ML-r2SCAN+U predicts that Sr2CoScO6 (C2/m) has an imaginary part of the interband dielectric function at 3 eV of 3.76.